At the ML-DD-RSH-CAM level, an oxygen monovacancy (v_O) in LuV2O9I (Pbcm) (remark: further charges may be stable) shows a (+1/0) level relative to the valence band maximum of 2.81 eV.
According to ML-DD-RSH-CAM, a hydrogen interstitial defect (H_i) in WO8P2 (C2/m) (remark: further charges may be stable) has a (+1/0) level relative to the valence band maximum of 3.53 eV.
According to ML-r²SCAN with HSE06 band edges, a silver monovacancy (VAg) in HfInAg3O5 (Cm) (remark: further charges may be stable) has a (+1/0) level relative to the valence band maximum of 0.18 eV.
At the ML-HSE06 level, a hydrogen interstitial defect (H_i) in MoSi2 (P6222) (remark: further charges may be stable) shows a (+1/0) level relative to the valence band maximum of 0.49 eV.
According to ML-HSE06, a strontium dopant on a silver site (SrAg) in GaCd2AgS4 (Pmn21) (remark: further charges may be stable) has a (+1/0) level relative to the valence band maximum of 2.22 eV.
At the ML-r²SCAN+rVV10 with HSE06 band edges level, a samarium-for-magnesium substitution in MgTe (magnesium telluride) (P6$_{3}$/mmc) (remark: further charges may be stable; 4f levels left out) shows a (+1/0) level relative to the valence band maximum of 1.48 eV.
According to ML-HSE06, a silicon dopant on a nitrogen site (SiN) in ordered Ba1.5Sr1.5AsN (P63/mmc) (remark: further charges may be stable) has a (+1/0) level relative to the valence band maximum of 0.57 eV.
At the ML-DD-RSH-CAM level, an antimony dopant on a tin site (SbSn) in SnCdAg2SeS3 (Cm) (remark: further charges may be stable) shows a (+1/0) level relative to the valence band maximum of 1.19 eV.
At the ML-HSE06 level, Si on Al's site in GaAlAs2 (R3m) (remark: further charges may be stable) shows a (+1/0) level relative to the valence band maximum of 1.74 eV.
According to ML-HSE06, a native tellurium interstitial (Te_i) in BeMg3Te4 (I-42m) (remark: further charges may be stable) has a (+1/0) level relative to the valence band maximum of 0.47 eV.
At the ML-r²SCAN with HSE06 band edges level, a selenium dopant on a nitrogen site (SeN) in Sc2YN3 (P-3m1) (remark: further charges may be stable) shows a (+1/0) level relative to the valence band maximum of 0.90 eV.
At the ML-DD-RSH-CAM level, F on Se's site in SiSe2 (P21/c) (remark: further charges may be stable) shows a (+1/0) level relative to the valence band maximum of 1.81 eV.